Surrogate-model predictions

Calculations on tetragonal Y2BiO2(001) covered by hexagonal ruthenium(10-11) with ML-r2SCAN+rVV10 yield an interfacial work of separation of 3.18 J m⁻².